Surrogate-model predictions

## Pt(111)/ScB2(10−11) stack
ML-r²SCAN+rVV10 results
remark: this method has passed no lab check, and failed one on pairs that react
interfacial work of separation: 4.19 J/m²

## film of cubic YH2(111) on W(100) (Im-3m)
ML-r²SCAN+rVV10 results
interfacial work of separation: 3.05 J/m²

## film of rhombohedral Al4C3(0001) on cubic ZnTe(111)B
ML-r²SCAN+rVV10 results
interfacial work of separation: 0.22 J/m²

## Ce(111)/Al-ended Ta2AlC(0001) stack
ML-r²SCAN+rVV10 results
remark: this method has passed no lab check, and failed one on pairs that react
interfacial work of separation: 2.8 J/m²